Properties predicted by machine learning for possibly hypothetical materials (not calculations)

an ML model of a dielectric-dependent hybrid with spin–orbit coupling gives the interface of BaZrO3 with La0.5Y0.5ScO3, coherently strained to (001)-oriented Sr0.5Ca0.5HfO3 (remark: this method failed a lab check) a valence band lineup (BaZrO3 measured from La0.5Y0.5ScO3) of -0.43 eV.
ML-PBEsol predicts that cubic LaScB2O6 in F-43m, no. 216 has a modulus of rigidity of 46.8 GPa.
ML-r2SCAN+rVV10 predicts that hexagonal Ba4Ge2S5Se3 in P63/m, no. 176 has a hole effective mass m_h* of 1.54 m_0.
ML-r2SCAN predicts that tetragonal La3Cu12Si4O4 in I4/mmm, no. 139 (remark: without LO-TO splitting) has a highest Γ-point phonon frequency of 536 1/cm.
ML-r2SCAN+rVV10 predicts that O and Ca on each other's sites in CaBi2SiO6 in P21 (charge: 0) has a ΔE for site exchange of a nearby atom pair of 5.94 eV.
ML-HSE06 predicts that orthorhombic Ba3La2Cs2O5Te2 in Cmc21, no. 36 has a predicted energy band gap of 3.05 eV.
ML-r2SCAN+rVV10 gives the Co(0001)/Pd2Si(10−11) interface (remark: this method failed a lab check) an ideal work of separation of 3.10 J/m2.
ML-r2SCAN+rVV10 predicts that monoclinic Lu8Ti5Mo15O52 in P21/c, no. 14 has a m_e* of 5.1 m_0.
ML-r2SCAN+rVV10 gives the TaMoS4 homobilayer (remark: this method failed a lab check) a W_sep of 0.376 J/m2.
ML-r2SCAN gives a (201)-oriented orthorhombic Sc5CoIn2 surface in Pbam, no. 55 an electron work function of 3.69 eV.
an ML model of a dielectric-dependent hybrid with spin–orbit coupling gives the interface of LaGaO3 with CaHfO3, coherently strained to (001)-oriented GdScO3 (remark: this method failed a lab check) a conduction band lineup (CaHfO3 measured from LaGaO3) of 0.75 eV.
ML-r2SCAN+rVV10 gives tetragonal K2PtTe8Ge8 in P-4b2, no. 117 (temperature: 300) a Tr(κ_L)/3 of the isotopically pure material at 300 K (BTE, r2SCAN functional) of 0.46 W m-1 K-1.
ML-r2SCAN+rVV10 predicts that the (001) surface of K3AlAs2 in C2/c (from the bulk band edges) has an ionization energy of 2.55 eV.
ML-r2SCAN with HSE06's shift predicts that amorphous Ba57Si28Y15 oxide (remark: a learned potential made the glass; this method failed a lab check) has a predicted optical band gap E_g from the Tauc plot of 5.06 eV.
ML-r2SCAN gives tetragonal SrSiZnSn2 in I-4m2, no. 119 a formation energy of -0.19 eV per atom.
ML-r2SCAN gives Pb2(BO3)Br in P3 a predicted energy band gap of 3.74 eV.
ML-r2SCAN predicts that a (11-23)-oriented rhombohedral MgZr2Te3 surface in R3m, no. 160 has an E_ads(H) from r2SCAN of -0.84 eV.
ML-r2SCAN with HSE06's shift predicts that amorphous Mg68Sb32 oxide (remark: a learned potential made the glass; this method failed a lab check) has a predicted optical band gap E_g from the Tauc plot of 3.51 eV.
ML-r2SCAN+rVV10 with HSE06 band edges predicts that P41212 TeO2(110) on Pm-3m BaSnO3(100) has a valence band lineup (TeO2 measured from BaSnO3) of 0.45 eV.
ML-HSE06 gives a phosphorus vacancy defect (Vac_P) in orthorhombic InGa2P3 in Cmme, no. 67 (remark: further charges may be stable) a (0/+) level relative to the valence band maximum of 1.03 eV.
ML-HSE06 predicts that cubic Ba2GdUO6 in Fm-3m, no. 225 has a predicted energy band gap of 3.93 eV.
ML-r2SCAN+rVV10 gives orthorhombic Cd4Hg2Se2S3O in Cmc21, no. 36 a Tr(κ_L)/3 of the isotopically pure material at 300 K (BTE, r2SCAN functional) of 0.65 W m-1 K-1.
ML-r2SCAN predicts that crystalline OsTi in contact with a-Al2O3, interfacial oxygen 4.5 nm⁻² (remark: a learned potential made the glass; this method failed a lab check) has an EWF of 4.32 eV.
ML-r2SCAN gives Tl2O3 in P21/c (at 300 K) an isotopically pure κ_ph of 2.82 W m-1 K-1.